Estimated by a model fitted to DFT

At the estimated HSE06 level, Sn_Si–Si_N in β-Si3N4 shows a pairing energy for (Si_N–Sn_Si)′ from Si_N′ + Sn_Si× (isolated defects minus complex) of 1.93 eV. At the ML-estimated HSE06 level, Cu_i–V_Se in 2H-WSe2 [No. 194] shows a pairing energy for neutral pair from neutral constituents (isolated defects minus complex) of 1.44 eV.